- FrCsKRbP4Au8 (space group I-4m2, #119), temperature: 300: ML-r2SCAN meta-GGA isotropic average of the lattice thermal conductivity tensor at 300 K without isotopic disorder (phonon Boltzmann equation, r2SCAN meta-GGA) 0.50 W/m·K
- MgAgF5 (space group P21/c, #14): ML-r2SCAN meta-GGA estimated bandgap 1.43 eV
- VGaCa2O6 (space group I4/m, #87), La-on-Ca substitution (La_Ca): ML-HSE06 hybrid DFT (remark: further charges may be stable) E(+1/0) - E_VBM 2.80 eV
- amorphous Al0.43Zr0.16Se0.15S0.26: ML-r²SCAN with HSE06's shift (remark: a learned potential made the glass; this method failed a lab check) estimated optical band gap (Tauc) 2.20 eV